Machine-learning estimates, not calculations

| Formula | Method | Remark | Interfacial work of separation [J/m^2] |
|---|---|---|---|
| LiNbO3 (11−20) (lithium niobate type) covered by Tl (0001) | ML-estimated r²SCAN+rVV10 | this method failed a lab check: a work of adhesion's change between two substrates | 0.41 |